Learned estimates of DFT results for real and hypothetical materials:

[ML-r2SCAN+rVV10] tetragonal Cs2SeCl4 in P4/mmm, tetragonal, (1 1 2) slab: E_vac − E_VBM = 5.24 eV